Calculated results with some random noise added

We ran approximate HSE06 on a complex of substitutional lanthanum on the zirconium sublattice and a tantalum atom occupying a zirconium site in monoclinic ZrO2 and found that its 0/-1 ionization level above the VBM is 4.83 eV. When the Sc_Hf substitutional defect paired with the Cu_i defect at nearest-neighbour distance in monoclinic HfO2 is calculated with approximate HSE06, the transition level above valence band (+2/+1) is 1.11 eV. When the N_B-V_B pair in hexagonal BN is calculated with approximate HSE06, the 0/-1 ionization level above the VBM is 3.45 eV. We ran approximate HSE06 on a complex of a single H interstitial and the Se vacancy at nearest-neighbour separation in cubic ZnSe and found that its E(+1/-1) − E_VBM is 1.5 eV. When the Pt_Si-S_Si pair in c-Si is calculated with approximate HSE06, the transition level above valence band (+1/0) is 0.99 eV. When Hf on Ga's site next to Ti on Ga's site in beta-Ga2O3 [C2/m] is calculated with approximate HSE06, the +2/+1 ionization level above the VBM is 3.66 eV. When S replacing an O atom beside substitutional Ge on the Si sublattice in α-quartz SiO2 [P3221] is calculated with approximate HSE06 (remark: Ge_Si–S_O(+3) may not be converged; the host may rearrange around Ge_Si–S_O(+3)), the +3/+1 level relative to the VBM is 0.14 eV. When a nearest-neighbor pair of an O atom occupying a N site and C replacing a Si atom in β-Si3N4 is calculated with approximate HSE06, the transition level above valence band (-1/-2) is 4.65 eV. We ran approximate HSE06 on a Si_C substitution next to a F_i interstitial in 4H-SiC [P63mc] and found that its transition level for +3/+1 relative to the VBM is 0.77 eV. We ran approximate HSE06 on a vacancy on the O site in quartz-type GeO2 and found that its transition level above valence band (+2/0) is 2.41 eV. When a complex of substitutional Hf on the La sublattice and a missing La atom in hexagonal La2O3 [P-3m1] is calculated with approximate HSE06, the 0/-2 thermodynamic level (from VBM) is 1.84 eV. When carbon on the aluminum site next to gallium in place of one aluminum atom in α-Al2O3 is calculated with approximate HSE06 (remark: C_Al–Ga_Al(-1) has rearranged away from the named sites; C_Al–Ga_Al(-4) has rearranged away from the named sites; the host may rearrange around C_Al–Ga_Al(-4); C_Al–Ga_Al(-4) may not be converged), the transition level above valence band (-1/-4) is 6.34 eV. We ran approximate HSE06 on a nearest-neighbor pair of substitutional N on the O sublattice and La substituting for Zr in zircon, ZrSiO4 (remark: La_Zr–N_O(+5) may not be converged; La_Zr–N_O(+4) may not be converged; the host may rearrange around La_Zr–N_O(+4); the host may rearrange around La_Zr–N_O(+5)) and found that its transition level above valence band (+5/+4) is 0.03 eV. When a vacancy on the N sublattice and substitutional Hf on the Al site side by side in w-AlN is calculated with approximate HSE06, the energy of the +1/0 transition above the valence band top is 3.32 eV. When N substituting for O adjacent to a vacant Y site in cubic Y2O3 [Ia-3] is calculated with approximate HSE06, the ε(0/-3) above the valence band maximum is 2.86 eV. We ran approximate HSE06 on a single Ge atom replacing Ga paired with C on the Ga sublattice at nearest-neighbour distance in wurtzite GaN (remark: at or just beyond a band edge in HSE06) and found that its +1/0 charge-state transition energy above the VBM is 3.2 eV.